# Surrogate-model predictions for real and hypothetical materials (not first-principles results)

According to ML-HSE06, Na3Cu(NTe3)(P2Te7)·3H2O (P21/m) has a predicted band gap of 0.57 eV.
At the ML-HSE06 level, orthorhombic B4CrY (Pbam, No. 55) shows a predicted band gap of 0.32 eV.
At the ML-HSE06 level, orthorhombic PRuY4 (Pnma, No. 62) shows a predicted band gap of 0.00 eV.
According to ML-HSE06, monoclinic AlF5HK2O (Pm, No. 6) has a predicted band gap of 6.70 eV.
According to ML-HSE06, monoclinic Br6KMnV (C2, No. 5) has a predicted band gap of 2.20 eV.
According to ML-HSE06+D3, AgTl2AsP4 (I-42m) has a predicted band gap of 0.08 eV.
At the ML-HSE06 level, monoclinic Na3O11RbS2Y2 (Cc, No. 9) shows a predicted band gap of 6.24 eV.
According to ML-HSEsol, triclinic Ag12BaCa5Ge6Se24 (P1, No. 1) has a predicted band gap of 1.39 eV.
According to ML-HSE06, orthorhombic Ba5Ga4Se10 (Fmm2, No. 42) has a predicted band gap of 2.74 eV.
At the ML-HSE06 level, Yb2ZnBiO6 (P21/c) shows a predicted band gap of 0.32 eV.
According to ML-HSE06, orthorhombic AlO7Ti3 (C2221, No. 20) has a predicted band gap of 0.99 eV.
According to ML-HSE06, orthorhombic Ni2Se (Cmcm, No. 63) has a predicted band gap of 0.00 eV.
At the ML-HSE06 level, ZrFePo (F-43m) shows a predicted band gap of 1.44 eV.
According to ML-HSE06, H25C8S15N8O7F3 (P-1) has a predicted band gap of 3.09 eV.
At the ML-HSE06 level, Cs2Se2S (Pmc21) shows a predicted band gap of 2.01 eV.
At the ML-evGW0 level, La2InGaO6 (P21/c) shows a predicted band gap of 5.66 eV.